Calculated results with some random noise added

{"compound": "wurtzite AlN", "space_group": "P63mc", "system": "Ca on Al's site next to Ca on Al's site", "method": "approximate HSE06", "binding energy (positive = bound) for neutral pair from neutral constituents [eV]": -0.63}
{"compound": "baddeleyite-type HfO2", "system": "lanthanum-hydrogen pair (La_Hf–H_i)", "method": "approximate HSE06", "binding energy (positive = bound) for neutral pair from neutral constituents [eV]": 5.68}
{"compound": "wurtzite GaN", "system": "aluminum-oxygen pair (Al_Ga–O_N)", "method": "approximate HSE06", "binding energy (positive = bound) for neutral pair from neutral constituents [eV]": 0.04}
{"compound": "ZB InP", "system": "selenium-hydrogen pair (Se_P–H_i)", "method": "approximate HSE06", "binding energy (positive = bound) for Fermi energy at mid-gap [eV]": -0.2}
{"compound": "zincblende CdTe", "space_group": "F-43m", "system": "phosphorus-vacancy pair (P_Te–Vac_Cd)", "method": "approximate HSE06", "remark": "the host may rearrange around P_Te–v_Cd(0); P_Te–v_Cd can rearrange into a lower defect", "binding energy (positive = bound) for neutral pair from neutral constituents [eV]": 1.08}
{"compound": "c-Si", "system": "boron-chromium pair (B_Si–Cr_i)", "method": "approximate HSE06", "binding energy (positive = bound) for neutral pair from neutral constituents [eV]": 2.07}
{"compound": "cuprite (Cu2O)", "system": "zinc-vacancy pair (Zn_Cu–Vac_Cu)", "method": "approximate HSE06", "binding energy (positive = bound) for Zn_Cu[1+] + Vac_Cu[1-] -> (Zn_Cu–Vac_Cu)[0] [eV]": 1.48}
{"compound": "quartz (SiO2)", "space_group": "P3_221", "system": "arsenic-sulfur pair (As_Si–S_O)", "method": "approximate HSE06", "binding energy (positive = bound) for As_Si[1-] + S_O[0] -> (As_Si–S_O)[1-] [eV]": 0.9}
{"compound": "diamond (C)", "system": "aluminum-carbon pair (Al_C–C_i)", "method": "approximate HSE06", "binding energy (positive = bound) for Al_C[1-] + C_i[1-] -> (Al_C–C_i)[2-] [eV]": 1.75}
{"compound": "zincblende GaAs", "space_group": "F-43m", "system": "nitrogen-vacancy pair (N_As–Vac_As)", "method": "approximate HSE06", "remark": "N_As–v_As can rearrange into a lower defect; v_As can rearrange into a lower defect", "binding energy (positive = bound) for N_As[0] + Vac_As[1+] -> (N_As–Vac_As)[1+] [eV]": 0.37}
{"compound": "zircon-type HfSiO4", "system": "nitrogen-phosphorus pair (N_O–P_Si)", "method": "approximate HSE06", "binding energy (positive = bound) for N_O[1-] + P_Si[1-] -> (N_O–P_Si)[2-] [eV]": 0.04}
{"compound": "anatase TiO2", "system": "fluorine-magnesium pair (F_O–Mg_Ti)", "method": "approximate HSE06", "binding energy (positive = bound) for neutral pair from neutral constituents [eV]": 3.17}
{"compound": "alpha-Al2O3", "space_group": "R-3c", "system": "hafnium-vacancy pair (Hf_Al–Vac_Al)", "method": "approximate HSE06", "remark": "v_Al can rearrange into a lower defect", "binding energy (positive = bound) for Hf_Al[1+] + Vac_Al[2-] -> (Hf_Al–Vac_Al)[1-] [eV]": 1.57}
{"compound": "wurtzite ZnO", "space_group": "P63mc", "system": "Cu on Zn's site next to Na on Zn's site", "method": "approximate HSE06", "remark": "a level of Na_Zn may be missing", "binding energy (positive = bound) for neutral pair from neutral constituents [eV]": 0.91}
{"compound": "zinc-blende GaP", "space_group": "F-43m", "system": "Zn on Ga's site next to Zn on Ga's site", "method": "approximate HSE06", "binding energy (positive = bound) for Zn_Ga[1-] + Zn_Ga[1-] -> (Zn_Ga–Zn_Ga)[2-] [eV]": 0.17}
{"compound": "bixbyite In2O3", "system": "carbon-zirconium pair (C_O–Zr_In)", "method": "approximate HSE06", "remark": "C_O–Zr_In(+7) may not be converged; C_O(+6) may not be converged", "binding energy (positive = bound) for C_O[6+] + Zr_In[1+] -> (C_O–Zr_In)[7+] [eV]": -2.94}
{"compound": "CuAu-type In0.5Ga0.5As", "system": "beryllium-tin pair (Be_Ga–Sn_In), long-range-ordered alloy", "method": "approximate HSE06", "remark": "Be_Ga–Sn_In(0) can rearrange into a lower defect", "binding energy (positive = bound) for neutral pair from neutral constituents [eV]": 0.57}
{"compound": "β-Ga2O3", "space_group": "C2/m", "system": "chlorine-iron pair (Cl_O–Fe_Ga)", "method": "approximate HSE06", "binding energy (positive = bound) for Fermi energy at the conduction band edge [eV]": 0.74}
{"compound": "4H-SiC", "system": "phosphorus-carbon pair (P_C–C_i)", "method": "approximate HSE06", "binding energy (positive = bound) for Fermi energy at the conduction band edge [eV]": 0.93}
{"compound": "cubic Y2O3", "space_group": "Ia-3", "system": "fluorine-zirconium pair (F_O–Zr_Y)", "method": "approximate HSE06", "binding energy (positive = bound) for F_O[1-] + Zr_Y[1+] -> (F_O–Zr_Y)[0] [eV]": 0.72}
{"compound": "zircon-type ZrSiO4", "system": "aluminum-phosphorus pair (Al_Si–P_Si)", "method": "approximate HSE06", "binding energy (positive = bound) for neutral pair from neutral constituents [eV]": 5.54}
{"compound": "InGaZnO4 (indium gallium zinc oxide)", "space_group": "P2/m", "system": "fluorine-nitrogen pair (F_O–N_O), long-range-ordered alloy", "method": "approximate HSE06", "binding energy (positive = bound) for F_O[1+] + N_O[0] -> (F_O–N_O)[1+] [eV]": -0.14}
{"compound": "hexagonal BN", "system": "magnesium-nitrogen pair (Mg_B–N_B)", "method": "approximate HSE06", "remark": "N_B(+2) may not be converged", "binding energy (positive = bound) for Fermi energy at the valence band edge [eV]": 1.27}
{"compound": "rhombohedral LaAlO3", "system": "nitrogen-strontium pair (N_O–Sr_La)", "method": "approximate HSE06", "remark": "the host may rearrange around N_O–Sr_La(+1); the host may rearrange around N_O(+2)", "binding energy (positive = bound) for N_O[2+] + Sr_La[1-] -> (N_O–Sr_La)[1+] [eV]": 0.06}
{"compound": "monoclinic ZrO2", "space_group": "P2_1/c", "system": "gallium-lanthanum pair (Ga_Zr–La_Zr)", "method": "approximate HSE06", "binding energy (positive = bound) for Fermi energy at the conduction band edge [eV]": 0.36}
{"compound": "hexagonal La2O3", "space_group": "P-3m1", "system": "Zr on La's site next to interstitial O", "method": "approximate HSE06", "remark": "the host may rearrange around Zr_La–O_i(-3)", "binding energy (positive = bound) for Zr_La[1-] + O_i[2-] -> (Zr_La–O_i)[3-] [eV]": 0.41}
{"compound": "β-Si3N4", "space_group": "P6_3/m", "system": "magnesium-phosphorus pair (Mg_Si–P_Si)", "method": "approximate HSE06", "binding energy (positive = bound) for Mg_Si[2-] + P_Si[1+] -> (Mg_Si–P_Si)[1-] [eV]": 1.33}
{"compound": "diamond-cubic Ge", "space_group": "Fd-3m", "system": "P on Ge's site next to S on Ge's site", "method": "approximate HSE06", "binding energy (positive = bound) for Fermi energy at the conduction band edge [eV]": 0.96}